Surrogate-model predictions for possibly hypothetical materials.

According to ML-r2SCAN+rVV10, Rb$_2$TiOSe$_2$ (C2/m) has a hole effective mass of 2.6 m_0.
At the ML-r2SCAN+rVV10 level, melt-quenched amorphous lanthanum sodium hafnium oxide (Na/(La+Na+Hf) = 0.1, Hf/(La+Na+Hf) = 0.07) (remark: a learned potential made the glass) shows a mass density of 6.2 g/cm^3.
At the ML-r2SCAN with HSE06 band edges level, Hf5Si3 on InGaP2(001) (remark: this method failed a lab check) shows a Schottky barrier to the conduction band of 0.8 eV.
According to ML-r2SCAN+rVV10, the (010) surface of Sr5Tm2NiC (P212121) has a specific surface energy of 0.6 J m-2.
At the ML-r²SCAN level, Ca$_3$Sc$_5$Ti$_3$Al$_5$O$_{24}$ (P$\bar{1}$) shows a high-frequency dielectric constant ε$_∞$ (r2SCAN) of 4.1.
According to ML-r²SCAN, CaThBe4Nb2AsN7 (P21/m) has a hole effective mass of 0.8 m_0.
At the ML-r2SCAN+rVV10 level, melt-quenched amorphous Ba–Ge–Te (12 at.% Ba, 55 at.% Ge and 33 at.% Te) (remark: a learned potential made the glass) shows a modulus of elasticity of 38 GPa.
According to ML-GGA-PBEsol, PdB (R-3m) has a bulk elastic modulus of 210 GPa.
At the ML-HSE06 with spin–orbit coupling level, indium phosphide/Al$_{0.0625}$Ga$_{0.9375}$P (substrate: GaAs(110)) (remark: this method failed a lab check) shows a conduction band offset E$_c$(Al$_{0.0625}$Ga$_{0.9375}$P) − E$_c$(InP) of 0.3 eV.
According to ML-r²SCAN, potassium lanthanum tetrafluoride (Pnma) has a conduction-band effective mass of 30 m_0.
According to ML-r2SCAN+rVV10 with HSE06 band edges, the I$\bar{4}$2d silver gallium sulfide (101)/F$\bar{4}$3m indium phosphide (110) interface has a valence band offset E$_v$(AgGaS$_2$) − E$_v$(InP) of -0.4 eV.
At the ML-RPBE level, the Ca$_2$AlAgSn$_2$ (10$\bar{1}$2) surface (P3m1) shows a RPBE ΔE$_{ads}$(*O) of -1.7 eV.
According to ML-HSE, C12H9MnO3S (P21/m) has an estimated energy gap of 3.7 eV.
According to ML-r2SCAN with hybrid band edges, the amorphous Ga$_{0.9}$Ta$_{0.1}$O$_{1.37}$N$_{0.15}$/gallium nitride interface (remark: a learned potential made the glass; this method failed a lab check) has a conduction band offset (CBO, barrier for electrons) of 0.6 eV.
At the ML-r2SCAN+rVV10 level, KPb$_5$GdO$_{12}$ (C2/m) shows an estimated energy gap of 1.0 eV.
At the ML-r²SCAN level, melt-quenched amorphous HfNbTiO$_x$ (Hf:Nb:Ti = 48:38:14) (remark: a learned potential made the glass) shows a static dielectric constant of 21.